Machine-learned estimates follow: all values approximate what the named method would give, and none is a calculation or measurement. Some random noise has been added.

At the estimated HSE06 level, the binding energy (neutral pair relative to its separate neutral parts, positive if bound) for the nearest-neighbour configuration of one Nb atom in an interstitial position and the H_S substitutional defect in MoS2 (P63/mmc) is 1.9 eV.
When the Be-on-Ge substitution next to an extra Pd atom between lattice sites in SiGe, ordered as zinc blende (the real alloy is random) (remark: all defects neutral) is treated with estimated HSE06, the defect-defect binding energy is 1.6 eV.
The predicted defect-pair binding energy (all species neutral, positive for attraction) for one Hf atom in an interstitial position adjacent to Sc on the Si sublattice in SiGe (F-43m), using estimated HSE06, is 1.7 eV.
Note on one vanadium atom in an interstitial position in the first coordination shell of Fe at an interstitial site in BeO (P63mc): complex binding energy (sum of the two neutral formation energies minus that of the neutral pair) with estimated HSE06 is -0.1 eV.
Property: trapping energy (energy released when the neutral cluster binds one more neutral interstitial); system: one Zr atom in an interstitial position added to a vacancy decorated with one Te on adjacent substitutional sites in germanium; estimated HSE06 value: about 2.8 eV.
What does estimated HSE06 give for the neutral binding energy (referenced to the two isolated neutral defects, positive if pairing is favoured) of one N atom in place of a host Ge atom and an extra Pt atom between lattice sites on neighbouring sites in SiGe, ordered as zinc blende (the real alloy is random)? 1.7 eV.
Estimated r2SCAN predicts the segregation energy for the Ru_i defect at the plane of contact between BaSi (relaxed from COD 2311051) and Ge(111) (remark: an idealized interface) to be -2.4 eV.
For the impurity-modified work of separation for the Cu(111)/Nb-ended NbB2(0001) (aluminium diboride structure) junction incorporating 4.0 atoms of P per square nanometre (remark: this method has passed no lab check, and failed one on pairs that react), the estimated r2SCAN+rVV10 value is 2.94 J/m².
The estimated r2SCAN value of the relaxed separation work (lower of the values for leaving the impurity on the film or on the substrate) for an interface holding a sheet density of 8.7e14 Cr atoms per cm² between Sn(100) and rhombohedral trifluoride-type AlF3(11-20) (remark: not checked against measurements) is about 0.4 J/m².
The table lists the estimated HSE06 total neutral-cluster binding energy for the P2SbV cluster in Si as 5.1 eV.
Result for an interface between NiGa and Ge(001) containing an extra W atom between lattice sites (remark: an idealized interface), estimated r2SCAN level, dopant segregation energy (best interface site relative to the semiconductor interior, negative if the interface is preferred): -3.12 eV.
Estimated neutral-state binding energy for a single Na interstitial immediately neighbouring vanadium occupying one Hf site in monoclinic HfO2 (estimated HSE06): 1.94 eV.
We consider interstitial Co at the plane of contact between V3Si and Si(110) (remark: an idealized interface), for which the estimated r2SCAN energy of segregation (dopant at the optimal interface site minus dopant in the semiconductor) is -2.5 eV.
What does estimated r2SCAN+rVV10 give for the relaxed film-substrate work of separation of Cu(111) deposited over 1.2e15 atoms/cm² of Cr on MoSi-ended A15-type Mo3Si(001) (remark: this method has passed no lab check, and failed one on pairs that react)? about 3.7 J/m².
Estimated HSE06 predicts the binding energy (neutral pair relative to its separate neutral parts, positive if bound) for Sb substituting for Si in the first coordination shell of Sb occupying one Si site in silicon to be 0.1 eV.
Entry for a film of In(101) on anti-CdI2-type Ta2C(0001) with 9.3e14 atoms/cm² of C at the interface (remark: not checked against measurements): estimated r2SCAN relaxed separation energy per unit area = 1.3 J/m2.
The short answer is that the estimated r2SCAN minimum segregation energy (interface minus semiconductor interior, at the most favourable site) for interstitial Pd at the plane of contact between ScRh (relaxed from COD 2310892) and SiGe(110) (remark: an idealized interface) is -1.4 eV.
